Machine-learning estimates, not calculations

## fcc Co (100) deposited on AgCu₂PS₄ (110)
ML-predicted r²SCAN+rVV10 results
remark: this method failed a lab check: work of separation
work per unit area to separate the interface into two free surfaces: 2.27 J/m^2

## LuMg (110) deposited on CaF₂ (111)
ML-predicted r²SCAN+rVV10 results
remark: this method failed a lab check: work of separation
work per unit area to separate the interface into two free surfaces: 0.76 J/m^2

## V₃Sn (111) deposited on bcc W (110)
ML-predicted r²SCAN+rVV10 results
work per unit area to separate the interface into two free surfaces: 4.79 J/m^2

## Fm-3m YP(100) on P6/mmm BaAg5(10-10)
ML-predicted r²SCAN+rVV10 results
work per unit area to separate the interface into two free surfaces: 1.14 J/m^2

## HoTl (110) deposited on CsICl₂ (101̄1)
ML-predicted r²SCAN+rVV10 results
remark: this method failed a lab check: work of separation
work per unit area to separate the interface into two free surfaces: 2.11 J/m^2

## Re (0001) deposited on TaN (101̄0) (P6̄m2)
ML-predicted r²SCAN+rVV10 results
work per unit area to separate the interface into two free surfaces: 3.27 J/m^2

## CuZn(110) on V-ended V2AlC(0001) (211 MAX structure)
ML-predicted r²SCAN+rVV10 results
remark: this method has passed no lab check, and failed one on pairs that react
reversible work per unit area to separate the interface into two free surfaces: 4.09 J/m^2

## ThIr₅ (101̄0) deposited on CaCd₂As₂ (101̄1)
ML-predicted r²SCAN+rVV10 results
remark: this method failed a lab check: work of separation
work per unit area to separate the interface into two free surfaces: 2.18 J/m^2